Cs$_{2}$GeO$_{3}$ (Cmce, no. 64) was studied in ML-r2SCAN+U, where its Young's modulus equals 33.4 GPa.
Within ML-r2SCANh, Hg$_{2}$Ti$_{3}$O$_{8}$ (P6$_{3}$mc, no. 186) is found to have a predicted smallest direct band-gap energy E$_{g}$,dir of 2.99 eV.
Within ML-DFT (r2SCAN), YScCoPt (F$\bar{4}$3m, no. 216) is found to have a ħω of the lowest plasmon of 12.8 eV.
Ti$_{2}$CuAs$_{3}$ (P$\bar{4}$m2, no. 115) was studied in ML-DFT (r2SCAN), where its interband part of Im ε(ω) at a photon energy of 0.75 eV equals 31.7.